Machine-learning estimates for possibly hypothetical materials.

We ran ML-r2SCAN on LuFe₁₀Ga₂ (space group Immm) and found that its modulus of elasticity in tension is 180 GPa.